Co2MnBaRb3F11 (C2, monoclinic), T/K = 300; ML-r²SCAN+U; lattice thermal diffusivity: 0.48 mm²/s
MoMn2CaRa4O12 (R3m, rhombohedral), T/K = 300; ML-r²SCAN+U; lattice thermal diffusivity: 0.63 mm²/s
Al8Cd8Se5S15 (Fmm2), at 300 K; ML-r²SCAN+rVV10; lattice thermal diffusivity: 1.78 mm²/s
Co3Fe2Nd5Ca5O20 (P21/c, monoclinic), T/K = 300; ML-r²SCAN+U; lattice thermal diffusivity: 1.16 mm²/s